crystal, theory, remark, hole barrier from the first layer into the second [eV]
"interface of Sr0.5Ba0.5ZrO3 with Sr0.5Ba0.5HfO3, strained to SrHf0.75Ti0.25O3 (001)", an ML model of a dielectric-dependent hybrid+SOC, this method failed a lab check, 0.01
K0.5Ag0.5NbO3/AgTa0.25Nb0.75O3 on BiAl0.75Lu0.25O3(001), an ML model of a dielectric-dependent hybrid+SOC, this method failed a lab check, -0.30
"interface of β-Al0.25In0.5Ga1.25O3 with β-Ga0.75Al1.25O3, strained to β-Al0.75Ga1.25O3 (−201)", an ML model of a dielectric-dependent hybrid+SOC, this method failed a lab check, 0.74
"interface of BaTi0.75Zr0.25O3 with strontium zirconate, strained to PrScO3 (001)", an ML model of a dielectric-dependent hybrid+SOC, this method failed a lab check, 0.63
"interface of KSb0.5Ta0.5O3 with strontium stannate, strained to LaGa0.5Sc0.5O3 (001)", an ML model of a dielectric-dependent hybrid+SOC, this method failed a lab check, 0.11
"interface of potassium niobate with Ag0.5K0.5TaO3, strained to LaScO3 (001)", an ML model of a dielectric-dependent hybrid+SOC, this method failed a lab check, 0.04
β-Al0.5In0.25Ga1.25O3/β-Al0.5In0.5GaO3 on β-Al0.5In0.25Ga1.25O3(010), an ML model of a dielectric-dependent hybrid+SOC, this method failed a lab check, -0.11
Ba0.5Sr0.5HfO3/SrSnO3 on Y0.5Bi0.5Sc0.25Lu0.75O3(001), an ML model of a dielectric-dependent hybrid+SOC, this method failed a lab check, 0.17
AgTa0.5Nb0.5O3/KTa0.75Nb0.25O3 on YInO3(001), an ML model of a dielectric-dependent hybrid+SOC, this method failed a lab check, 0.64
β-Ga2O3/β-Al1.25In0.5Ga0.25O3 on β-AlIn0.25Ga0.75O3(−201), an ML model of a dielectric-dependent hybrid+SOC, this method failed a lab check, -0.14
"interface of β-Ga0.5Al1.5O3 with β-Ga2O3, strained to β-Lu2O3 (010)", an ML model of a dielectric-dependent hybrid+SOC, this method failed a lab check, -0.18
"interface of PbGe0.75Zr0.25O3 with lead titanate, strained to SrTiO3 (001)", an ML model of a dielectric-dependent hybrid+SOC, this method failed a lab check, -0.37
"interface of PbTi0.25Hf0.75O3 with lanthanum scandate, strained to LaScO3 (001)", an ML model of a dielectric-dependent hybrid+SOC, this method failed a lab check, 0.90
"interface of β-Ga1.5In0.5O3 with β-Al1.5In0.25Ga0.25O3, strained to β-Ga2O3 (001)", an ML model of a dielectric-dependent hybrid+SOC, this method failed a lab check, 0.43
"interface of strontium hafnate with yttrium scandate, strained to BaSnO3 (001)", an ML model of a dielectric-dependent hybrid+SOC, this method failed a lab check, -0.64
"interface of β-Ga2O3 with β-Al1.25In0.5Ga0.25O3, strained to β-Al0.75Ga1.25O3 (−201)", an ML model of a dielectric-dependent hybrid+SOC, this method failed a lab check, -0.16
"interface of β-Al0.25In0.25Ga1.5O3 with β-Ga1.25Al0.75O3, strained to β-Al0.75Ga1.25O3 (−201)", an ML model of a dielectric-dependent hybrid+SOC, this method failed a lab check, 0.30
"interface of Pb0.5Sr0.5TiO3 with Na0.5K0.5NbO3, strained to KTa0.75Sb0.25O3 (001)", an ML model of a dielectric-dependent hybrid+SOC, this method failed a lab check, 0.84
LaSc0.75Y0.25O3/LaSc0.5In0.5O3 on LaScO3(001), an ML model of a dielectric-dependent hybrid+SOC, this method failed a lab check, -0.02
"interface of strontium stannate with calcium zirconate, strained to KNb0.75Sb0.25O3 (001)", an ML model of a dielectric-dependent hybrid+SOC, this method failed a lab check, -0.28
"interface of β-Al0.5In0.25Ga1.25O3 with β-AlGa0.75In0.25O3, strained to β-Ga2O3 (010)", an ML model of a dielectric-dependent hybrid+SOC, this method failed a lab check, 0.18
"interface of β-Ga0.5Al1.5O3 with β-In0.25Al0.75GaO3, strained to β-Ga2O3 (−201)", an ML model of a dielectric-dependent hybrid+SOC, this method failed a lab check, -0.42
β-Al0.5In0.25Ga1.25O3/β-Al0.75Ga1.25O3 on β-Al1.5In0.5O3(−201), an ML model of a dielectric-dependent hybrid+SOC, this method failed a lab check, 0.25
"interface of β-Ga0.5Al1.5O3 with β-Ga1.75In0.25O3, strained to β-AlGaO3 (001)", an ML model of a dielectric-dependent hybrid+SOC, this method failed a lab check, -0.37